compound & space group & case & method & remark & result \\
\hline
a-Ge41P25S34 & - & - & ML-r2SCAN+rVV10 & a learned potential made the glass & Young's modulus 41 GPa \\
hexagonal NbAu2(10-10) on orthorhombic AlGaN2(010) [wurtzite (10-10)] & - & - & ML-r2SCAN+rVV10 with HSE06 band edges & this method failed a lab check & electron barrier 1.8 eV \\
CrPt4V & P4/mmm & - & ML-r²SCAN & - & energy of formation -0.5 eV per atom \\
Rb2NaVSe4 & Fddd & - & ML-r2SCAN+rVV10 & - & estimated band gap 1.4 eV \\
CaGdMg2 & Fm-3m & (111)-oriented surface & ML-r2SCAN+rVV10 & - & surface energy 0.9 J/m² \\
Au2RhTa & Pmma & - & ML-r²SCAN & - & shear modulus 52 GPa \\
Ca3O5Ti & Ima2 & - & ML-r²SCAN & - & mean linear thermal expansion at 300 K 11 ppm/K \\
Sc8SiSbRu10 & Pmc21 & (100) surface & ML-r²SCAN & - & work function 4.0 eV \\
ORb4 & Imma & - & ML-r²SCAN & - & estimated band gap 0.0 eV \\
Sc2Mn2Si2C & C2/m & - & ML-r²SCAN & - & bulk modulus 116 GPa \\
amorphous 74.6SiO2·21.8CaO·3.6B2O3 & - & - & ML-r2SCAN+rVV10 & a learned potential made the glass & formation energy -3.0 eV/atom \\
a-Ti0.9Sn0.1O2 on SiGe & - & - & ML-r2SCAN with hybrid band edges & a learned potential made the glass; this method failed a lab check & electron barrier 0.5 eV \\
AsBe2P3Si2 & Cc & - & ML-r²SCAN & - & static permittivity 10 \\
Ca2CdO7Ti2 & P-42_1m & - & ML-r2SCAN+rVV10 & - & mean electron mass 1.2 electron masses \\
Ti2O & Pbcn & (101) surface & ML-r²SCAN & - & work function 3.2 eV \\
boron phosphide & F-43m & Si_P center & ML-r2SCAN with HSE06 band edges & further charges may be stable & transition level above valence band (0/-1) 0.2 eV \\
ZrTi2Ni5 & I4/mmm & (116) surface & ML-r²SCAN & - & work function 4.1 eV \\
calcium chromate & Cmcm & (011)-oriented surface & an ML model of the study of adsorption in HSE06+D4 (starting from r2SCAN's structures) & - & adsorption energy of NH3 by HSE06+D4 -1.2 eV \\
copper niobium sulfide & P-43m & neutral v_Nb center, Nb-rich limit & ML-r²SCAN & - & defect formation energy 6.4 eV \\
As4PrTh3 & Cmmm & - & ML-r2SCAN+rVV10 & - & shear modulus 53 GPa \\
LiInW2O8 & P1 & In vacancy, in the growth that favours it most & ML-r2SCAN with HSE06 band edges & further charges may be stable & formation energy with Fermi level in mid gap 3.3 eV \\
amorphous Al55Ba45 oxide & - & - & ML-r²SCAN & a learned potential made the glass & static dielectric constant 12 \\
cubic YZn(100) on monoclinic BiSe2(100) & - & - & ML-r2SCAN+rVV10 with HSE06 band edges & this method failed a lab check & electron barrier 0.3 eV \\
BiMgNSr2 & P2_1/m & - & ML-r2SCAN+rVV10 & without LO-TO splitting & top optical phonon 529 cm⁻¹ \\